orthorhombic GaSbS₃ [Pnma], gallium diffusing interstitially, ion charge: 3, path: the easiest | ML-r2SCAN+rVV10 on a learned potential's paths | E_mig 0.60 eV
hexagonal rhodium (Rh) [P6₃/mmc], rhodium diffusing interstitially, path: the easiest | ML-r2SCAN on a learned potential's paths | E_mig 0.44 eV
rhombohedral Cr₆WO₁₂ [R3̄], chromium vacancy migration, ion charge: 3, path: the easiest | ML-r2SCAN on a learned potential's paths | E_mig 2.86 eV
orthorhombic BaYCuTe₃ [Cmcm], copper diffusing interstitially, ion charge: 1, path: the easiest | ML-r2SCAN+rVV10 on a learned potential's paths | E_mig 0.73 eV
tetragonal YMg₃Au₄ [P4/mmm], gold vacancy migration, path: the easiest | ML-r2SCAN on a learned potential's paths | E_mig 0.91 eV
cubic TaWFe₄ [F4̄3m], tungsten vacancy migration, path: the easiest | ML-r2SCAN on a learned potential's paths | E_mig 2.64 eV
Hf2C [P-31m], Hf migration by the vacancy mechanism, path: the easiest | ML-r2SCAN on a learned potential's paths | E_mig 2.54 eV
BaSi4O9 [P-6c2], Ba migration by the vacancy mechanism, charge: 2, path: the easiest | ML-r2SCAN on a learned potential's paths | E_mig 2.04 eV
monoclinic oxalic acid (C₂H₂O₄) [P2₁/c], carbon vacancy migration, ion charge: 2, path: the easiest | ML-r2SCAN+U on a learned potential's paths | E_mig 1.28 eV
tetragonal SRO (SrRuO₃) [I4/mcm], oxygen vacancy migration, path: the easiest | ML-r2SCAN on a learned potential's paths | E_mig 1.88 eV
Mg2Zn3S2O3 [F-43m], O migration by the vacancy mechanism, charge: -2, path: the easiest | ML-r2SCAN on a learned potential's paths | E_mig 1.94 eV
orthorhombic germanium monoxide (GeO) [Pnma], oxygen vacancy migration, ion charge: -2, path: the easiest | ML-HSE06 on a learned potential's paths | E_mig 0.69 eV